All values below are estimates from a machine-learned model of what the named method would give, not calculations or measurements. Some random noise has been added.

In this work, the work of separation after relaxation for gold(111) on MoN-terminated molybdenum mononitride (112̄0) with 7.2 atoms/nm² of Mg trapped beneath the film (remark: this method has passed no lab check, and failed one on pairs that react) at the ML-r2SCAN+rVV10 level is 3.2 J m-2.
We report the ML-r2SCAN+rVV10 work of separation (relaxed separated slabs minus the joined interface, per unit area, with the impurity on its preferred side) for the bismuth(0001)/V-terminated vanadium aluminum carbide (0001) stack with 5.2 atoms/nm² of N between the layers (remark: this method has passed no lab check, and failed one on pairs that react) as 0.9 J m-2.
What does ML-r2SCAN give for the relaxed interfacial work of separation of the tin(100)/hafnium monosilicide (210) stack with Zr at 3.8 atoms per nm² between the layers (remark: not checked against measurements)? 1.7 J m-2.
For the CuPd(110)/zinc gallate (001) boundary decorated with 0.33 ML of C (remark: not checked against measurements), the ML-r2SCAN work of separation (relaxed separated slabs minus the joined interface, per unit area, with the impurity on its preferred side) is about 0.7 J m-2.
Note that the ML-r2SCAN+rVV10 relaxed separation energy per unit area for β-gallia-structured gallium oxide (010) coated with nickel(001), with 13.8 F atoms per square nanometre at the boundary (remark: this method failed a lab check: a work of adhesion's change between two substrates) is 0.3 J m-2.
In the ML-r2SCAN+rVV10 description of copper(111)/corundum-structured indium oxide (0001) with C at 7.6 atoms per nm² between film and substrate (remark: this method failed a lab check: a work of adhesion's change between two substrates), the interfacial work of separation (both surfaces relaxed, impurity retained by the one that binds it more strongly) is 1.29 J m-2.
As for B-terminated vanadium diboride (0001) coated with silver(111), with C at 7.4 atoms per nm² at the boundary (remark: this method has passed no lab check, and failed one on pairs that react), the relaxed adhesion energy (work per area to split the interface, minimized over which surface keeps the impurity) with ML-r2SCAN+rVV10 comes out at 1.0 J m-2.
The ML-r2SCAN+rVV10 number for the interfacial work of separation (both surfaces relaxed, impurity retained by the one that binds it more strongly) of silver(001)/strontium molybdate(IV) (110) with 1.1e15 F atoms per square centimetre between film and substrate (remark: this method has passed no lab check, and failed one on pairs that react) is 1.3 J m-2.
ML-r2SCAN+rVV10 puts the impurity-modified work of separation for nickel(001) on calcium fluoride (111) with a sheet density of 5.6e14 P atoms per cm² where the two meet (remark: this method failed a lab check: a work of adhesion's change between two substrates) at 0.38 J m-2.
The entry for an overlayer of CuAu(101) on B-terminated niobium diboride (0001) with 11.0 atoms of Cl per square nanometre at the buried interface (remark: this method has passed no lab check, and failed one on pairs that react) records the ML-r2SCAN+rVV10 relaxed work of separation as about 1.4 J m-2.
The work of separation (relaxed separated slabs minus the joined interface, per unit area, with the impurity on its preferred side) that ML-r2SCAN+rVV10 assigns to an interface holding 9.6e14 N atoms per square centimetre between vanadium(110) and K-terminated potassium magnesium fluoride (001) (remark: this method failed a lab check: a work of adhesion's change between two substrates) is 0.71 J m-2.
ML-r2SCAN+rVV10 predicts the work of separation (relaxed, with the impurity staying on whichever surface gives the lower energy) for the Pt₃Sn(111)-on-O-terminated PdCoO₂(0001) interface carrying a sheet density of 9.0e14 Al atoms per cm² (remark: this method has passed no lab check, and failed one on pairs that react) to be about 4.7 J m-2.
With the ML-r2SCAN functional, the work of separation for the lead(111)/niobium monoboride (010) junction incorporating 1.4e15 atoms/cm² of C (remark: not checked against measurements) works out to 0.4 J m-2.
Note on vanadium monoboride (101) covered first with 5.9e14 atoms/cm² of Cl and then with molybdenum(110) (remark: this method has passed no lab check, and failed one on pairs that react): work of separation (relaxed separated slabs minus the joined interface, per unit area, with the impurity on its preferred side) with ML-r2SCAN+rVV10 is 0.6 J m-2.
The table lists the ML-r2SCAN relaxed adhesion energy (work per area to split the interface, minimized over which surface keeps the impurity) for ditungsten boride (101) covered first with a sheet density of 2.5e14 B atoms per cm² and then with AgMg(110) (remark: not checked against measurements) as about 2.5 J m-2.
[ML-r2SCAN] The relaxed work of separation (cost per unit area of detaching the film, with the impurity on the more favourable face) for tin(100) on lanthanum oxybromide (001) with Al at an areal density of 2.9 nm^-2 trapped beneath the film (remark: not checked against measurements) is 0.0 J m-2.
